Output of a DFT surrogate for possibly hypothetical materials

We ran ML-HSE06 + SOC on the GaAs1−xSbx (x = 0.375)/In0.25Ga0.75As0.9375Sb0.0625 heterojunction (substrate: GaSb(001)) (remark: this method failed a lab check) and found that its electron barrier from the first layer into the second is -0.23 eV. When the (001) surface of AlAsO4 in P-42c is calculated with ML-r2SCAN, the ionization potential is 8.26 eV. We ran ML-r2SCAN+rVV10 on H11C9SN3 in Cm and found that its shear modulus is 5.1 GPa. When the Ba0.5Sr0.5Sn0.25Ge0.75O3/LaScxIn1−xO3 (x = 0.75) heterojunction (substrate: LaAl0.5Y0.5O3(001)) is calculated with an ML model of a dielectric-dependent hybrid + SOC (remark: this method failed a lab check), the hole barrier from the first layer into the second is -0.01 eV. When a H interstitial in CaAg2SiS4 in I222 is calculated with an ML model of the study of a defect (r2SCAN+rVV10, against HSE06's band edges) (remark: further charges may be stable), the defect's formation energy in mid-gap, under the growth that favours it is 1.07 eV. We ran ML-r2SCAN on amorphous SiO2/HfO2 with an oxide layer of 75% Dy and 25% Gd (remark: a learned potential made the glass; this method failed a lab check; the HfO2 is largely crystalline) and found that its threshold shift is -0.401 V. When S vacancy in Ru3MoS8 in P-6m2 is calculated with ML-DD-RSH-CAM (remark: further charges may be stable), the transition level above valence band (0/-1) is 0.70 eV. When a-In0.42Ga0.28Al0.19Sn0.11O1.56 is calculated with ML-r2SCAN+rVV10 (remark: a learned potential made the glass), the density is 5.81 g/cm³. We ran ML-r2SCAN on Ti4IrPd in P4/mmm and found that its shear modulus is 78 GPa. When amorphous Si74Y26 oxide is calculated with ML-r2SCAN+rVV10 (remark: a learned potential made the glass), the density is 3.07 g/cm³. We ran ML-r2SCAN on AgLuSe2 in R-3m and found that its shear modulus is 18.2 GPa. We ran an ML model of a dielectric-dependent hybrid + SOC on the NaxAg1−xNbO3 (x = 0.5)/SrSnO3 heterojunction (substrate: KTaO3(001)) (remark: this method failed a lab check) and found that its hole barrier from the first layer into the second is 1.27 eV.